Q: What does an ML model of a learned potential give for a-Si₂₁.₄Al₈.₉Y₅.₄O₆₄.₃?
A: The density is 2.77 g/cm^3.

Task: estimate the ML-r²SCAN result for a neutral Hf vacancy in Ba₄Mn₂Hf₂O₁₁ (No. 131) (Hf-rich).
Answer: E_f 11.73 eV